Approximate values: calculated results with some random noise added.

For W_Hf-Oᵢ in ordered Hf₀.₅Zr₀.₅O₂ (Pc, an ordered alloy) (remark: W_Hf–O_i(-5) may not be converged; some electrons of W_Hf–O_i(-5) may be the host's own; W_Hf–O_i(-6) may not be converged; some electrons of W_Hf–O_i(-6) may be the host's own), we find the approximate DFT-HSE06 transition level (-6/-5) below Ec to be -0.2 eV.
The entry for V_P in gallium phosphide (GaP) (remark: v_P can rearrange into a lower defect) records the approximate DFT-HSE06 transition level (+1/+3) below Ec as 2.19 eV.
The approximate DFT-HSE06 result for the triple donor level (+2/+3) below Ec of C_La in A-type La₂O₃ (remark: a lower state of C_La(+2) may be missing; C_La can rearrange into a lower defect; the host may rearrange around C_La(+3)) is about 4.44 eV.
Property: donor level (0/+1) below Ec; system: Mg_Hf-Ti_Hf in polar orthorhombic HfO₂ (Pca2₁) (remark: the host may rearrange around Mg_Hf–Ti_Hf(+1); a lower state of Mg_Hf–Ti_Hf(+1) may be missing; the host may rearrange around Mg_Hf–Ti_Hf(0)); approximate DFT-HSE06 value: 5.0 eV.
For a system consisting of Ag_Cd-V_Cd in cadmium telluride (CdTe) (remark: Ag_Cd–v_Cd(-3) is lower with its parts further apart; Ag_Cd–v_Cd can rearrange into a lower defect), the approximate DFT-HSE06 triple acceptor level (-3/-2) below Ec is 0.74 eV.
In the case of Zr on Al's site next to interstitial H in wurtzite AlN (P63mc), the transition level (0/+2) below Ec from approximate DFT-HSE06 is about 3.7 eV.
The approximate DFT-HSE06 functional places the acceptor level (-1/0) below Ec for Sc_Hf in o-HfO₂ (Pca2₁) at 5.55 eV.
We consider P_N-Nᵢ in gallium nitride (GaN) (remark: P_N–N_i(+5) has rearranged away from the named sites; P_N–N_i(+5) may not be converged; P_N–N_i(+3) has rearranged away from the named sites; the host may rearrange around P_N–N_i(+5)), for which the approximate DFT-HSE06 transition level (+3/+5) below Ec is about 3.21 eV.
Approximate DFT-HSE06 double donor level (+1/+2) below Ec for O_As-V_As in aluminum arsenide (AlAs) (remark: the host may rearrange around O_As–v_As(+2); the host may rearrange around O_As–v_As(+1); O_As–v_As can rearrange into a lower defect): about 1.50 eV.
